Machine-learning estimates, not calculations

Formula; System; Functional; Remark; Result
cubic BAs; silicon-chlorine pair (Si_As–Cl_As); surrogate HSE06; shallow levels aren't counted; donor level (0/+) below Ec 0.73 eV
zincite (ZnO); copper-copper pair (Cu_Zn–Cu_Zn); surrogate HSE06; shallow levels aren't counted; acceptor level (−/0) below Ec 0.03 eV